{"formula": "R-3c PrAlO3(10-14) on Cmcm InI(111)", "xc": "ML-r²SCAN+rVV10 with HSE06 band edges", "remark": "4f levels left out", "VBO (PrAlO3 relative to InI) [eV]": -3.09}
{"formula": "CsH (100) [Fm-3m] on top of Ge (110) [Fd-3m]", "xc": "ML-r²SCAN+rVV10 with HSE06 band edges", "VBO (CsH relative to Ge) [eV]": -0.53}
{"formula": "MgTi2O5 (110) [Cmcm] on top of HfO2 (111) [Fm-3m]", "xc": "ML-r²SCAN+rVV10 with HSE06 band edges", "VBO (MgTi2O5 relative to HfO2) [eV]": -0.43}
{"formula": "HgCdO2 (11-1) [C2/m] on top of Ca4Al6O13 (100) [I-43m]", "xc": "ML-r²SCAN+rVV10 with HSE06 band edges", "VBO (HgCdO2 relative to Ca4Al6O13) [eV]": 0.77}